Estimates from a network trained on simulations for materials that may not exist (not simulated directly):

Al<sub>2</sub>Pa in P6/mmm | ML-r2SCAN meta-GGA | modulus of rigidity: 75 GPa
Na<sub>2</sub>H<sub>2</sub>P<sub>2</sub>O<sub>6</sub>·6H<sub>2</sub>O in C2/c | ML-r2SCAN+rVV10 | modulus of rigidity: 14 GPa
BaCsF<sub>3</sub> in Pm-3m | ML-r2SCAN meta-GGA | modulus of rigidity: 14 GPa
In<sub>2</sub>SbSe<sub>2</sub> in C2/m | ML-r2SCAN+rVV10 | modulus of rigidity: 16 GPa
V<sub>2</sub>CS<sub>2</sub> in P-3m1 | ML-r2SCAN+rVV10 | modulus of rigidity: 49 GPa
ZnHf<sub>2</sub>Ti<sub>3</sub> in P4/mmm | ML-r2SCAN meta-GGA | modulus of rigidity: 50 GPa
B6Se in Cmce | ML-r2SCAN+rVV10 | modulus of rigidity: 134 GPa
Ta4IrC3 in P63/mmc | ML-r2SCAN meta-GGA | modulus of rigidity: 147 GPa
CuGa3P2S2 in Pm | ML-r2SCAN+rVV10 | modulus of rigidity: 46 GPa
MnZnSi<sub>8</sub>Ni<sub>3</sub>O<sub>21</sub> in Pc | ML-r2SCAN+U | modulus of rigidity: 45 GPa
Pd<sub>12</sub>Mn<sub>3</sub>Mo in P4/mmm | ML-r2SCAN meta-GGA | modulus of rigidity: 68 GPa
Sr<sub>2</sub>GeO<sub>3</sub> in P-1 | ML-r2SCAN meta-GGA | modulus of rigidity: 33 GPa
V<sub>2</sub>Cr<sub>5</sub>BeLiN<sub>8</sub> in P2/m | ML-r2SCAN meta-GGA | modulus of rigidity: 184 GPa
SrSAl<sub>11</sub> in C2/m | ML-r2SCAN meta-GGA | modulus of rigidity: 32 GPa
GdH<sub>18</sub>Th<sub>9</sub>Y<sub>8</sub>O<sub>36</sub> in P-3m1 | ML-r2SCAN meta-GGA | modulus of rigidity: 46 GPa
ordered Ta<sub>0.75</sub>Nb<sub>0.25</sub>Al<sub>3</sub>Pt<sub>3</sub>Rh in Im-3m | ML-r2SCAN meta-GGA | modulus of rigidity: 86 GPa